# Neural-network predictions for possibly hypothetical materials (not simulated directly)

When MgPt on amorphous HfO2 is calculated with ML-r²SCAN (remark: a learned potential made the glass), the unrelaxed work of adhesion is 2.3 J/m^2. We ran ML-r²SCAN on crystalline WCdN<sub>2</sub> on HfSiO<sub>4</sub> (remark: a learned potential made the glass) and found that its unrelaxed work of adhesion is 1.0 J/m^2.